Surrogate-model predictions

formula, theory, interfacial work of separation [J/m²]
CuAu-I-type MnPt(110)/hexagonal TaB2(10-11) stack, ML-r²SCAN+rVV10, 3.34
Fm-3m Ca(100) on Fm-3m Ir(111), ML-r²SCAN+rVV10, 3.09